Approximate values from a learned model for possibly hypothetical materials (not calculations).

Compound, Symmetry, System, Functional, Remark, Result
AuIn₇La₂, #99, -, ML-r²SCAN, -, ΔE_f -0.52 eV/atom
Ni2Ga3 on H-terminated diamond(111), -, -, ML-r²SCAN, -, interfacial energy per unit area (γ_int) 0.31 J/m^2
"MnPd (110) covered by MgPd (110), lattice match 3", -, -, ML-r2SCAN+rVV10, this method failed a lab check, work of separation 2.76 J/m^2
CaTe2O5, P21/c, "La on Ca's site, in the growth that favours it most", ML-r2SCAN with HSE06 band edges, further charges may be stable, midgap formation energy 0.18 eV
AuGa₄PtSc₂, #38, -, ML-r²SCAN, -, ħω_p 3.49 eV
amorphous Hf₀.₈₈Mg₀.₁₂O₁.₅₆N₀.₂₁, -, -, ML-r2SCAN+rVV10, a learned potential made the glass, energy of formation -3.41 eV/atom
Ag₇Al₉Ba₃InSn, #164, -, ML-r²SCAN, -, ħω_p 3.86 eV
amorphous (ZnO)₀.₆₀₃(GeO₂)₀.₁₈(SnO₂)₀.₁₅₉(In₂O₃)₀.₀₅₈, -, -, ML-r2SCAN+rVV10, a learned potential made the glass, Young's modulus 98 GPa
Ti4RhBe3, R-3m, (11-20) surface, ML-r²SCAN, -, E_surf 2.32 J/m^2
amorphous Lu₀.₆Si₀.₄O₁.₇/Si gate stack, -, -, ML-r2SCAN with hybrid band edges, a learned potential made the glass; this method failed a lab check, conduction-band offset ΔE_c (Lu₀.₆Si₀.₄O₁.₇ minus Si) 2.05 eV
BaSe₂Zn, #26, La incorporated on the Ba sublattice, ML-r2SCAN+rVV10 with HSE06 band edges, further charges may be stable, ε(+/0) − E_v 2.09 eV
GdO₃Ti, #62, "O diffusion via vacancies, path: the easiest", ML-r2SCAN on a learned potential's paths, -, diffusion energy barrier 1.09 eV
monolayer ZrS2 on ZrSiTe, -, -, ML-r2SCAN+rVV10, -, rigid work of separation 0.26 J/m^2
AlIn₂Nb₄ (100), #227, -, ML-r²SCAN, -, E_surf 1.77 J/m^2
Ba2Na2SbN, Ibam, -, ML-HSE06, -, predicted band-gap energy 1.06 eV
amorphous (Sc₂O₃)₀.₅₆₈(SiO₂)₀.₃₀₅(Y₂O₃)₀.₁₂₇, -, -, ML-HSE06, a learned potential made the glass, predicted band gap (tail states included) 5.29 eV
"amorphous SnO₂–TeO₂ (52 mol% SnO₂, 48 mol% TeO₂)", -, -, ML-r2SCAN+rVV10, a learned potential made the glass, density 5.91 g/cc
BCs₃O₃, #14, -, ML-DD-RSH-CAM, -, predicted band-gap energy 6.13 eV
Ac₂MnO₆Sn (001), #12, -, ML-r2SCAN+U+rVV10, -, ionization energy 3.69 eV
CsICl₂ (123̄2) covered by Sr₂SnS₄ (010), -, -, ML-r2SCAN+rVV10, this method failed a lab check, work of separation 0.40 J/m^2
C₂MgMnN₄, #166, -, ML-DD-RSH-CAM, -, predicted band-gap energy 5.23 eV
Al₂O₁₀TeTiY₂, #139, -, ML-r²SCAN, -, electron effective mass 2.9 mₑ
amorphous Hf₁₉As₂₄Se₅₇ (at.%), -, -, ML-r2SCAN+rVV10, a learned potential made the glass, energy of formation -0.68 eV/atom
Rh₈Zn (100), #139, -, ML-r²SCAN, -, E_surf 2.37 J/m^2